Machine-learning estimates, not calculations

With ML-predicted HSE06, we obtain for the B_{C}–As_{Si} pair in 3C-carborundum an association energy for As_{Si}^+1 + B_{C}^-1 -> (As_{Si}-B_{C})^0 (isolated defects minus complex) of 1.24 eV. With ML-estimated HSE06, we obtain for a vanadium interstitial defect adjacent to a substitutional Si impurity in cubic diamond (carbon) an association energy for Si_{C}^0 + vanadium_{i}^+2 -> (Si_{C}-vanadium_{i})^+2 (isolated defects minus complex) of 0.28 eV. With ML-predicted HSE06, we obtain for interstitial H next to interstitial Ni in bixbyite In2O3 (Ia-3) an association energy for H_{i}^+1 + Ni_{i}^0 -> (H_{i}-Ni_{i})^+1 (isolated defects minus complex) of 0.27 eV. Calculations on the W_{Hf}–Ti_{Hf} pair in zircon-type hafnium(IV) silicate with surrogate HSE06 yield an association energy for Ti_{Hf}^-1 + W_{Hf}^0 -> (Ti_{Hf}-W_{Hf})^-1 (isolated defects minus complex) of 0.09 eV. Calculations on the Nb_{Si}–F_{O} pair in α-quartz silicon(IV) oxide with ML-predicted HSE06 yield an association energy for Fermi level at the conduction band minimum (isolated defects minus complex) of 0.42 eV. Calculations on Cd on Zn's site next to interstitial Zn in wurtzite ZnO (P63mc) with ML-HSE06 yield an association energy for neutral pair from neutral constituents (isolated defects minus complex) of 0.31 eV. With ML-predicted HSE06, we obtain for the Zn_{In}–Na_{In} pair in InP (indium monophosphide) (remark: shallow levels aren't counted) a (0/-1) thermodynamic transition level above the valence band edge of 0.19 eV. Calculations on the Cu_{Ge}–Al_{Ge} pair in alpha-quartz germanium(IV) oxide with ML-estimated HSE06 (remark: shallow levels aren't counted) yield a (-1/-2) thermodynamic transition level above the valence band edge of 2.51 eV. With ML-estimated HSE06, we obtain for the H_{i}–Cl_{i} pair in GaN (gallium mononitride) an association energy for Cl_{i}^-1 + H_{i}^+1 -> (Cl_{i}-H_{i})^0 (isolated defects minus complex) of 1.45 eV. Calculations on a vanadium interstitial defect adjacent to a C interstitial defect in monoclinic gallium sesquioxide with estimated HSE06 (remark: shallow levels aren't counted) yield a (+5/+4) thermodynamic transition level above the valence band edge of 1.4 eV. Calculations on Al on B's site next to a vacancy of B in cubic BAs (F-43m) with estimated HSE06 yield an association energy for Fermi level in the middle of the gap (isolated defects minus complex) of 0.56 eV. With surrogate HSE06, we obtain for B on Zn's site next to Li on Zn's site in InGaZnO4 (P2/m) (an ordered alloy) (remark: shallow levels aren't counted) a (+1/0) thermodynamic transition level below the conduction band edge of 2.56 eV. Calculations on Ru_{i} diffusion in orthorhombic disilicon dinitride oxide (Cmc21) (neutral) with surrogate r²SCAN yield a migration barrier of 0.73 eV. With estimated HSE06, we obtain for the Fe_{i}–I_{O} pair in rutile tin(IV) oxide (P42/mnm) an association energy for Fermi level in the middle of the gap (isolated defects minus complex) of -0.59 eV. Calculations on the Ta_{W}–La_{W} pair in tungstenite (tungsten(IV) sulfide) (P63/mmc) with surrogate HSE06 yield an association energy for La_{W}^0 + Ta_{W}^-1 -> (La_{W}-Ta_{W})^-1 (isolated defects minus complex) of 0.19 eV. With ML-predicted HSE06, we obtain for Al-vacancy-assisted migration of Al-site Cu in corundum aluminum(III) oxide (R-3c) (-4 charge state) a migration barrier of 2.25 eV.